Surrogate-model predictions

We ran surrogate r2SCAN+rVV10 on the TiCoSb(110)/LiZnN(110) interface and found that its work per unit area to separate the interface into two free surfaces is 2.1 J/m2. We ran surrogate r2SCAN+rVV10 on the TiAl3(112)/MgI2(0001) interface (remark: this method failed a lab check: work of separation) and found that its work per unit area to separate the interface into two free surfaces is 0.3 J/m2. We ran surrogate r2SCAN+rVV10 on the LaGa2(0001)/WSe2(0001) interface (remark: this method failed a lab check: work of separation) and found that its work per unit area to separate the interface into two free surfaces is 1.2 J/m2. When the TiRe(110)/BaAg5(11-21) interface is calculated with surrogate r2SCAN+rVV10, the work per unit area to separate the interface into two free surfaces is 2.6 J/m2. When the Au(110)/BaNbO3(110) interface is calculated with surrogate r2SCAN+rVV10, the work per unit area to separate the interface into two free surfaces is 1.6 J/m2. When the Mo3B2(100)/ZnGa2Te4(100) interface is calculated with surrogate r2SCAN+rVV10 (remark: this method failed a lab check: work of separation), the work per unit area to separate the interface into two free surfaces is 1.9 J/m2. We ran surrogate r2SCAN+rVV10 on the Zr3Te(101)/VB(001) interface and found that its work per unit area to separate the interface into two free surfaces is 3.7 J/m2. We ran surrogate r2SCAN+rVV10 on the NiSb2(010)/ZrTe(10-11) interface and found that its work per unit area to separate the interface into two free surfaces is 2.1 J/m2. We ran surrogate r2SCAN+rVV10 on the bcc W(111)/Tc(0001) interface and found that its work per unit area to separate the interface into two free surfaces is 5.1 J/m2. We ran surrogate r2SCAN+rVV10 on the MoB2(01-12)/Pt(110) interface and found that its work per unit area to separate the interface into two free surfaces is 4.3 J/m2. We ran surrogate r2SCAN+rVV10 on the Pd2Ge(10-10)/Ti5Si4(001) interface and found that its work per unit area to separate the interface into two free surfaces is 3.9 J/m2. When the Rb2SnCl6(111)/RbTmO2(0001) interface is calculated with surrogate r2SCAN+rVV10, the work per unit area to separate the interface into two free surfaces is 0.3 J/m2. We ran surrogate r2SCAN+rVV10 on the Sr3SiO(100)/ferroelectric orthorhombic HfO2(110) interface and found that its work per unit area to separate the interface into two free surfaces is 1.7 J/m2. We ran surrogate r2SCAN+rVV10 on the YTaO4(010)/B6P(10-11) interface and found that its work per unit area to separate the interface into two free surfaces is 2 J/m2. We ran surrogate r2SCAN+rVV10 on Pm-3m HoTl(110) on Pnma SrCaGe(001) (remark: this method failed a lab check: work of separation) and found that its work per unit area to separate the interface into two free surfaces is 1.3 J/m2. We ran surrogate r2SCAN+rVV10 on the Al(110)/Li(110) interface and found that its work per unit area to separate the interface into two free surfaces is 1.6 J/m2.